# Surrogate-model predictions for possibly hypothetical materials (not simulated directly)

(10-10)-oriented Rb6CoS4 surface in P63mc, No. 186, from the bulk band edges by ML-DFT-HSE06 -> ionization potential 2.65 eV
Al3O4(OH) in P-1 by ML-r2SCAN and HSE06 -> optical permittivity ε_opt 2.90
MgF2 in P42/mnm, O on F's site by ML-DFT-HSE06 (remark: further charges may be stable) -> transition level ε(0/−) measured from the VBM 5.15 eV
KAl4Hg4(AsO4)4F in P1, No. 1 by ML-r2SCAN, quasi-harmonic to first order -> r²SCAN orientation-averaged coefficient of linear thermal expansion at 300 K 7.9 ×10⁻⁶ K⁻¹
AgIn5S8 in F-43m by ML-DFT-r2SCAN -> electronic contribution to the dielectric constant from r2SCAN 7.22
Ge0.39Te0.23S0.38 glass by ML-r2SCAN with HSE06's shift (remark: a learned potential made the glass; this method failed a lab check) -> estimated Tauc optical gap 0.93 eV
glassy Fe0.43Cr0.39B0.18 by ML-DFT-r2SCAN (remark: a learned potential made the glass) -> energy of formation 0.19 eV per atom
InOCl in R-3m by ML-DFT-HSE06 -> estimated band gap 3.48 eV